Estimated by a model fitted to DFT

1. monoclinic HfO2 (P21/c), interstitial N atom with the Hf interstitial as its nearest neighbour: ML-predicted HSE06 (remark: shallow levels aren't counted) -2/-3 ionization level above the VBM 5.45 eV
2. bixbyite Y2O3, Si_O-N_i pair: surrogate HSE06 (remark: shallow levels aren't counted) location of ε(-3/-5) above the valence band edge 5.11 eV